ordered AgSe$_{0.5}$S$_{1.5}$ (#9)
functional: ML-r²SCAN+SOC
spin-splitting energy ΔE (CB): 1.5 meV

SrPtTeCl$_{6}$ (#149)
functional: ML-r²SCAN+SOC
spin-splitting energy ΔE (CB): 72.0 meV

yttrium orthotantalate (#14)
functional: ML-r²SCAN+SOC
spin-splitting energy ΔE (CB): 0.0 meV

ordered RbBa$_{0.5}$Ca$_{0.5}$SbSe$_{4}$ (#11)
functional: ML-r²SCAN+SOC
spin-splitting energy ΔE (CB): 0.0 meV

Ba$_{2}$YInSe$_{4}$ (#10)
functional: ML-r²SCAN+SOC
spin-splitting energy ΔE (CB): 0.0 meV

Sr$_{3}$Y$_{2}$WO$_{9}$ (#71)
functional: ML-r²SCAN+SOC
spin-splitting energy ΔE (CB): 0.0 meV

Rb$_{3}$Li$_{4}$H$_{7}$ (#29)
functional: ML-r²SCAN+SOC
spin-splitting energy ΔE (CB): 0.1 meV

C17H16AtPO2 (P21)
functional: ML-r²SCAN+SOC
spin-splitting energy ΔE (CB): 0.4 meV

Sr4SiF4 (C2/m)
functional: ML-r²SCAN+SOC
spin-splitting energy ΔE (CB): 0.0 meV

BaGeTe3 (C2/m)
functional: ML-r²SCAN+SOC
spin-splitting energy ΔE (CB): 0.0 meV

InC$_{2}$H$_{6}$TeCl$_{5}$ (#36)
functional: ML-r²SCAN+SOC
spin-splitting energy ΔE (CB): 16.0 meV

Cs$_{2}$KScCl$_{6}$ (#225)
functional: ML-r²SCAN+SOC
spin-splitting energy ΔE (CB): 0.0 meV

LiAlReH$_{3}$Ir$_{2}$Cl$_{6}$ (#2)
functional: ML-r²SCAN+SOC
spin-splitting energy ΔE (CB): 0.0 meV

Ag$_{2}$SnTe$_{2}$Se (#36)
functional: ML-r²SCAN+SOC
spin-splitting energy ΔE (CB): 63.4 meV

C$_{12}$H$_{9}$F$_{2}$IN$_{2}$Zn (#2)
functional: ML-r²SCAN+SOC
spin-splitting energy ΔE (CB): 0.0 meV

C$_{5}$F$_{9}$NPd$_{2}$ (#2)
functional: ML-r²SCAN+SOC
spin-splitting energy ΔE (CB): 0.0 meV